A fitted model's guesses (not first-principles results):

Calculations on ruthenium diboride on a Ga2AsSb (001) substrate with ML-r2SCAN with HSE06 band edges (remark: this method failed a lab check) yield a φ_Bn of 0.08 eV.
With ML-r2SCAN with HSE06 band edges, we obtain for Mo3S4 on a silicon (001) substrate, with C segregated at the interface (remark: this method failed a lab check) a φ_Bn of 0.46 eV.
Calculations on VNi2 on a diamond (001) substrate with ML-r2SCAN with HSE06 band edges (remark: this method failed a lab check) yield a φ_Bn of 4.07 eV.
With ML-r2SCAN with HSE06 band edges, we obtain for Pd2Ga on a gallium nitride (0001) substrate (remark: this method failed a lab check) a φ_Bn of 1.10 eV.
Calculations on VSn2 on an O-terminated diamond (001) substrate with ML-r2SCAN with HSE06 band edges (remark: this method failed a lab check) yield a φ_Bn of 3.29 eV.
With ML-r2SCAN with HSE06 band edges, we obtain for Pd3B on an aluminum nitride (0001) substrate (remark: this method failed a lab check) a φ_Bn of 2.84 eV.
Calculations on copper dialuminide on an indium arsenide (001) substrate with ML-r2SCAN with HSE06 band edges (remark: this method failed a lab check) yield a φ_Bn of -0.49 eV.
Calculations on NbIr on a c-BN (110) substrate with ML-r2SCAN with HSE06 band edges (remark: this method failed a lab check) yield a φ_Bn of 3.05 eV.
With ML-r2SCAN with HSE06 band edges, we obtain for ZrVSi on a 4H-SiC (000-1) substrate (remark: this method failed a lab check) a φ_Bn of 2.03 eV.
Calculations on niobium dihydride on a SiGe (001) substrate with ML-r2SCAN with HSE06 band edges (remark: this method failed a lab check) yield a φ_Bn of 0.61 eV.
Calculations on TaGe2 on 6H-SiC(0001) with ML-r2SCAN with HSE06 band edges (remark: this method failed a lab check) yield a φ_Bn of 1.12 eV.
Calculations on titanium monosilicide on an aluminum nitride (0001) substrate with ML-r2SCAN with HSE06 band edges (remark: this method failed a lab check) yield a φ_Bn of 2.52 eV.